These calculated values have been blurred a little, so none is exact.

The approximate r2SCAN (Ansatz, on a learned potential's structure, grain ang: 15, mesh ang: 32, relaxed ang: 10) value of the GB segregation energy E$_{seg}$ per defect for W Σ3(111) GB (model 2, W vacancy at the tight site) is about -4.1 eV.
Within the approximate r²SCAN approximation, the GB segregation energy E$_{seg}$ per defect for Mo Σ3(111) with O_i at GB site 1 takes the value about -2.40 eV.
With the approximate r²SCAN functional, the GB segregation energy E$_{seg}$ per defect for the S-doped Ru (10$\bar{1}$4) GB (substitutional, loose site) works out to -1.6 eV.
Within the approximate r²SCAN approximation, the GB segregation energy E$_{seg}$ per defect for a Σ13(320) grain boundary in Mo, second form, with C in hole 1 and O in hole 2 takes the value about -2.32 eV.
